Estimates, from a fitted model

Columns: ML-estimated energy of formation [eV/at.]; ML-estimated melting point [kelvin]; ML-estimated volume per atom [Å³/atom]; ML-estimated thermal conductivity λ [W/(m K)]; ML-estimated bulk modulus [gigapascals]
TiFe3 = -0.17, 1669, 12.39, 22.2, 160
Bi12.5Sm1.82ReO24.18 = -1.59, 1299, 15.94, 0.98, 71
Ba3Eu4O9 = -3.29, 2209, 17.20, 2.56, 100
Ni2Sn = -0.23, 1326, 13.53, 29.7, 160
GePt3 = -0.40, 1450, 14.82, 1.50, 230
Ho5Sb3 = -1.10, 2298, 26.9, 6.2, 70
PdF = -0.97, 1015, 13.52, 31.1, 90
GeTe0.9Se0.1 = -0.21, 849, 26.9, 1.26, 37